Surrogate-model predictions

Compound, Space group, Case, Theory, Result
cubic Sc2O3, Ia-3, La on Sc's site next to interstitial K, ML-HSE06, "E_bind (La_Sc^• + K_i^• -> (La_Sc–K_i)^••, energy released on pairing) -0.04 eV"
monoclinic ordered Hf0.5Zr0.5O2, Pc, "lithium–scandium complex (Li_Zr–Sc_Hf), atomically ordered alloy", ML-HSE06, "E_bind (E_F at the CBM, energy released on pairing) -0.37 eV"